# A fitted model's guesses for materials that may not exist

At the ML-HSE level, Rb substituting for Ra ($\mathrm{Rb_{Ra}}$) in RaZrN$_{2}$ [P2$_{1}$, No. 4] (remark: further charges may be stable) shows a (0/−1) thermodynamic transition level above the valence band edge of 0.22 eV.